Machine-learning estimates, not calculations

sinoite (disilicon dinitride oxide), defect pair of sulfur on the oxygen site and carbon on the nitrogen site
functional: ML-HSE06 hybrid DFT
binding energy of the complex (energy released on pairing) for C_{N} (q = 0) + S_{O} (q = +1) ⇌ (C_{N}–S_{O}) (q = +1): 0.77 eV

ordered Hf0.5Zr0.5O2 (Pc), defect pair of magnesium on the hafnium site and beryllium on the hafnium site, ordered alloy
functional: surrogate HSE06 hybrid DFT
remark: shallow levels aren't counted
acceptor level (1-/0) above Ev: 1.44 eV

InGaZnO4 (P2/m), Al on Ga's site next to Lu on Ga's site, an ordered alloy
functional: ML-predicted HSE06 hybrid DFT
remark: shallow levels aren't counted
donor level (0/1+) above Ev: 0.12 eV

CaF2 (Fm-3m), La on Ca's site next to Sc on Ca's site
functional: estimated HSE06 hybrid DFT
binding energy of the complex (energy released on pairing) for La_{Ca} (q = +1) + Sc_{Ca} (q = 0) ⇌ (La_{Ca}–Sc_{Ca}) (q = +1): 0.25 eV

zirconium silicate (I41/amd), iron diffusing interstitially, zircon-type, doubly positive
functional: ML-r2SCAN meta-GGA
migration barrier: 0.49 eV

rhombohedral LaAlO3 (R-3c), F on O's site next to Sc on La's site
functional: estimated HSE06 hybrid DFT
remark: shallow levels aren't counted
double donor level (1+/2+) above Ev: 0.08 eV

rutile germanium dioxide, defect pair of a potassium interstitial defect and tellurium on the oxygen site
functional: estimated HSE06 hybrid DFT
binding energy of the complex (energy released on pairing) for Te_{O} (q = 0) + K_{i} (q = +1) ⇌ (Te_{O}–K_{i}) (q = +1): 0.24 eV

α-alumina (R-3c), defect pair of a vanadium interstitial defect and silicon on the aluminum site
functional: surrogate HSE06 hybrid DFT
remark: shallow levels aren't counted
donor level (0/1+) above Ev: 5.84 eV

wurtzite gallium nitride (P63mc), defect pair of tantalum on the gallium site and silicon on the gallium site
functional: ML-HSE06 hybrid DFT
binding energy of the complex (energy released on pairing) for Si_{Ga} (q = +1) + Ta_{Ga} (q = +1) ⇌ (Si_{Ga}–Ta_{Ga}) (q = +2): -0.35 eV

zinc-blende InP (F-43m), S on P's site next to interstitial Li
functional: estimated HSE06 hybrid DFT
binding energy of the complex (energy released on pairing) for S_{P} (q = +1) + Li_{i} (q = +1) + 2 e⁻ ⇌ (S_{P}–Li_{i}) (q = 0): -0.44 eV

zinc blende gallium arsenide (F-43m), defect pair of cadmium on the gallium site and carbon on the arsenic site
functional: ML-HSE06 hybrid DFT
binding energy of the complex (energy released on pairing) for neutral defects: -0.25 eV

m-hafnium oxide, defect pair of strontium on the hafnium site and aluminum on the hafnium site
functional: surrogate HSE06 hybrid DFT
binding energy of the complex (energy released on pairing) for Al_{Hf} (q = -1) + Sr_{Hf} (q = 0) ⇌ (Al_{Hf}–Sr_{Hf}) (q = -1): 1.77 eV

wurtzite AlN (P63mc), Te on N's site next to a vacancy of N
functional: ML-estimated HSE06 hybrid DFT
binding energy of the complex (energy released on pairing) for neutral defects: 2.6 eV

monoclinic zirconia, defect pair of a manganese interstitial defect and arsenic on the oxygen site
functional: ML-predicted HSE06 hybrid DFT
remark: shallow levels aren't counted
transition level (4+/6+) above Ev: 1.59 eV

hexagonal La2O3 (P-3m1), Sr on La's site next to interstitial Mn
functional: ML-HSE06 hybrid DFT
binding energy of the complex (energy released on pairing) for Sr_{La} (q = -1) + Mn_{i} (q = +4) ⇌ (Sr_{La}–Mn_{i}) (q = +3): 0.92 eV

diamond-cubic germanium, defect pair of a substitutional oxygen impurity and a substitutional nitrogen impurity
functional: ML-HSE06 hybrid DFT
remark: shallow levels aren't counted
acceptor level (1-/0) above Ev: 0.68 eV